These calculated values have been blurred a little, so none is exact

Formula	Space group	Case	Method	Remark	Result
alpha-quartz SiO2	-	complex of Si-site As and O-site N	approximate HSE06	-	transition level above valence band (+1/0) 0.88 eV
α-quartz GeO2	-	complex of O-site F and Ge-site Y	approximate HSE06	the host may rearrange around F_O–Y_Ge(+2)	transition level above valence band (+2/+1) 0.9 eV
ZnGaInO4	P2/m	complex of F at an interstitial site and H at an interstitial site, ordered alloy phase	approximate HSE06	F_i–H_i(+2) is lower with its parts further apart; the host may rearrange around F_i–H_i(+2)	transition level above valence band (+2/+1) -0.21 eV
monoclinic HfO2	-	complex of Hf-site Y and a vacancy on the O sublattice	approximate HSE06	-	transition level above valence band (-1/-2) 5.11 eV
4H-SiC	P63mc	Mg on Si's site next to P on C's site	approximate HSE06	-	transition level above valence band (+1/0) 0.7 eV
cubic Y2O3	-	vacancy on the O sublattice	approximate HSE06	-	transition level above valence band (0/-1) 5.71 eV
zincblende InP	-	complex of P-site C and a vacancy on the In sublattice	approximate HSE06	C_P–v_In(+3) can rearrange into a lower defect; C_P–v_In(+1) can rearrange into a lower defect; C_P–v_In can rearrange into a lower defect	transition level above valence band (+3/+1) 0.28 eV
zincite (ZnO)	-	complex of Zn-site Cu and Zn-site Sn	approximate HSE06	at or just beyond a band edge in HSE06	transition level above valence band (+1/0) 3.02 eV
β-Ga2O3	C2/m	complex of O-site S and Ga-site Si	approximate HSE06	-	transition level above valence band (+3/+1) 1.08 eV
alpha-Al2O3	-	complex of Al-site Ca and a vacancy on the Al sublattice	approximate HSE06	Ca_Al–v_Al can rearrange into a lower defect	transition level above valence band (-2/-3) 2.49 eV
cubic BAs	F-43m	Be on B's site next to a vacancy of B	approximate HSE06	-	transition level above valence band (-2/-3) 1.37 eV
CuAu-I ordered GaInAs2	P-4m2	arsenic–indium divacancy, ordered alloy phase	approximate HSE06	-	transition level above valence band (+1/0) 0.3 eV
hexagonal La2O3	P-3m1	vacancy of O next to interstitial H	approximate HSE06	-	transition level above valence band (-2/-3) 5.02 eV